Machine-learning estimates, not calculations

{"compound": "MgB-terminated MgB2(10−14)–V(110) interface", "method": "ML-r2SCAN+rVV10", "remark": "this method has passed no lab check, and failed one on pairs that react", "reversible work per unit area to separate the interface into two free surfaces [J/m²]": 3.8}
{"compound": "Fd-3m MgCu2(110) on Fm-3m Rb2PtCl6(110)", "method": "ML-r2SCAN+rVV10", "remark": "this method failed a lab check: work of separation", "work per unit area to separate the interface into two free surfaces [J/m²]": 1.5}
{"compound": "tetragonal MnIr(112)/cubic SrTiO3(100) stack", "method": "ML-r2SCAN+rVV10", "remark": "this method failed a lab check: work of separation", "work per unit area to separate the interface into two free surfaces [J/m²]": 1.9}
{"compound": "hexagonal V2AlC(0001)/orthorhombic Ag5SbS4(110) stack", "method": "ML-r2SCAN+rVV10", "remark": "this method failed a lab check: work of separation", "work per unit area to separate the interface into two free surfaces [J/m²]": 3.2}
{"compound": "cubic CsBr(100)/cubic KCl(100) stack", "method": "ML-r2SCAN+rVV10", "work per unit area to separate the interface into two free surfaces [J/m²]": 0.2}
{"compound": "cubic SnF3(110)/cubic HfPdSn(110) stack", "method": "ML-r2SCAN+rVV10", "work per unit area to separate the interface into two free surfaces [J/m²]": 2.2}
{"compound": "P63/mmc PtSn(10-10) on Pnma SrY2O4(001)", "method": "ML-r2SCAN+rVV10", "remark": "this method failed a lab check: work of separation", "work per unit area to separate the interface into two free surfaces [J/m²]": 1}
{"compound": "Ia-3 Dy2O3(110) on R-3c LaAlO3(11-20)", "method": "ML-r2SCAN+rVV10", "work per unit area to separate the interface into two free surfaces [J/m²]": 2.1}
{"compound": "hexagonal WC(11-20)/orthorhombic Si2N2O(110) stack", "method": "ML-r2SCAN+rVV10", "remark": "this method failed a lab check: work of separation", "work per unit area to separate the interface into two free surfaces [J/m²]": 2.5}
{"compound": "hexagonal Sr(0001)/monoclinic TaAs2(20-1) stack", "method": "ML-r2SCAN+rVV10", "work per unit area to separate the interface into two free surfaces [J/m²]": 2.3}
{"compound": "tetragonal Hf5Te4(100)/C15 LuIr2(100) stack", "method": "ML-r2SCAN+rVV10", "work per unit area to separate the interface into two free surfaces [J/m²]": 2.1}
{"compound": "tetragonal Sr2Nb5O9(001)/rock-salt TbAs(100) stack", "method": "ML-r2SCAN+rVV10", "work per unit area to separate the interface into two free surfaces [J/m²]": 1.8}
{"compound": "monoclinic MgWO4(010)/zircon-type CaCrO4(101) stack", "method": "ML-r2SCAN+rVV10", "work per unit area to separate the interface into two free surfaces [J/m²]": 0.7}
{"compound": "α-Ga(100)/tetragonal WB(001) stack", "method": "ML-r2SCAN+rVV10", "work per unit area to separate the interface into two free surfaces [J/m²]": 2.4}
{"compound": "fcc Pt(100)/body-centered tetragonal In(110) stack", "method": "ML-r2SCAN+rVV10", "work per unit area to separate the interface into two free surfaces [J/m²]": 3.8}
{"compound": "γ′-Cu3Al(100)/orthorhombic BaCl2(001) stack", "method": "ML-r2SCAN+rVV10", "remark": "this method failed a lab check: work of separation", "work per unit area to separate the interface into two free surfaces [J/m²]": 0.5}